Crystal  Symmetry  Case  Functional  Remark  Result
SrScZn2 intermetallic  #123  (113) surface  ML-r2SCAN meta-GGA  -  work function Φ 3.03 eV
gadolinium niobate (010)/InGaP2 (100) [zincblende (110)] junction  -  -  ML-r2SCAN+rVV10  this method failed a lab check  interface separation energy 0.62 J/m²
a-La0.42Ga0.35Sr0.23O1.385  -  -  ML-r2SCAN with HSE06's shift  a learned potential made the glass; this method failed a lab check  predicted band gap energy by the Tauc method 4.63 eV
yttrium vanadate  #13  Y vacancy hopping, ion charge: 3, path: the easiest  ML-r2SCAN on a learned potential's paths  -  migration barrier 2.56 eV